{"formula": "Be7Zn7Ge3O20", "sg": "Pcca", "xc": "ML-DFT-r2SCAN", "maximum phonon gap [cm^-1]": 21}
{"formula": "K2PtSe2", "sg": "Immm", "xc": "ML-DFT-r2SCAN", "maximum phonon gap [cm^-1]": 12}
{"formula": "AgAuIn2S4", "sg": "Fmm2", "xc": "ML-DFT-r2SCAN", "maximum phonon gap [cm^-1]": 43}
{"formula": "AgIn3As2Se2", "sg": "P63/mmc", "xc": "ML-DFT-r2SCAN", "maximum phonon gap [cm^-1]": 9}
{"formula": "Na2B2SiS6", "sg": "Cc", "xc": "ML-DFT-r2SCAN", "maximum phonon gap [cm^-1]": 150}
{"formula": "LaTmTiMnO6", "sg": "C2", "xc": "ML-DFT-r2SCAN", "maximum phonon gap [cm^-1]": 17}
{"formula": "Ba5GeS6", "sg": "C2/m", "xc": "ML-r²SCAN+rVV10", "maximum phonon gap [cm^-1]": 8}
{"formula": "PBr4F", "sg": "I-4", "xc": "ML-r²SCAN+rVV10", "maximum phonon gap [cm^-1]": 238}
{"formula": "Ba2Bi2O2S3", "sg": "C2/m", "xc": "ML-r²SCAN+rVV10", "maximum phonon gap [cm^-1]": 102}
{"formula": "Y8Ge5Te", "sg": "I-4", "xc": "ML-r²SCAN+rVV10", "maximum phonon gap [cm^-1]": 4}
{"formula": "CaAlGeN3", "sg": "Cc", "xc": "ML-DFT-r2SCAN", "maximum phonon gap [cm^-1]": 24}
{"formula": "Rb4Te3", "sg": "Pm", "xc": "ML-r²SCAN+rVV10", "maximum phonon gap [cm^-1]": 20}
{"formula": "La3WO6(BO3)", "sg": "P63", "xc": "ML-DFT-r2SCAN", "maximum phonon gap [cm^-1]": 310}
{"formula": "HoAgSnSe3", "sg": "P21/m", "xc": "ML-r²SCAN+rVV10", "maximum phonon gap [cm^-1]": 0}
{"formula": "BaPS4", "sg": "P-1", "xc": "ML-r²SCAN+rVV10", "maximum phonon gap [cm^-1]": 119}
{"formula": "Al2Hg6Pt3N2O20", "sg": "Cm", "xc": "ML-r²SCAN+rVV10", "maximum phonon gap [cm^-1]": 174}
{"formula": "ordered Cs0.5K0.5MgCl3", "sg": "R-3m", "xc": "ML-DFT-r2SCAN", "maximum phonon gap [cm^-1]": 15}
{"formula": "iron diselenide", "sg": "Pnnm", "xc": "ML-DFT-r2SCAN", "maximum phonon gap [cm^-1]": 5}
{"formula": "GaSb14Pd8Ru4F", "sg": "Im-3", "xc": "ML-DFT-r2SCAN", "maximum phonon gap [cm^-1]": 5}
{"formula": "rubidium hydrogen selenate", "sg": "P212121", "xc": "ML-DFT-r2SCAN", "maximum phonon gap [cm^-1]": 1452}
{"formula": "Sr3CuTiO6", "sg": "P1", "xc": "ML-DFT-r2SCAN", "maximum phonon gap [cm^-1]": 10}
{"formula": "iron(II) selenate", "sg": "Pnma", "xc": "ML-r²SCAN+U", "maximum phonon gap [cm^-1]": 255}
{"formula": "NiRu3", "sg": "I4/mmm", "xc": "ML-DFT-r2SCAN", "maximum phonon gap [cm^-1]": 0}
{"formula": "Sr2InGaS5", "sg": "Cmc21", "xc": "ML-DFT-r2SCAN", "maximum phonon gap [cm^-1]": 17}
{"formula": "YCrSeO6", "sg": "P-31c", "xc": "ML-r²SCAN+U", "maximum phonon gap [cm^-1]": 39}
{"formula": "Ra4Al2Se6O25", "sg": "P-3", "xc": "ML-DFT-r2SCAN", "maximum phonon gap [cm^-1]": 210}
{"formula": "KSi8As3", "sg": "C2/m", "xc": "ML-r²SCAN+rVV10", "maximum phonon gap [cm^-1]": 28}
{"formula": "KAg2PS4", "sg": "I-42m", "xc": "ML-DFT-r2SCAN", "maximum phonon gap [cm^-1]": 125}
{"formula": "La2NaO6", "sg": "C2/c", "xc": "ML-r²SCAN+U", "maximum phonon gap [cm^-1]": 563}
{"formula": "Cs2K2ZnSb2", "sg": "R-3m", "xc": "ML-DFT-r2SCAN", "maximum phonon gap [cm^-1]": 138}
{"formula": "Al4GeO8", "sg": "C2/m", "xc": "ML-DFT-r2SCAN", "maximum phonon gap [cm^-1]": 0}
{"formula": "LiAlGaAgTe4", "sg": "P1", "xc": "ML-r²SCAN+rVV10", "maximum phonon gap [cm^-1]": 77}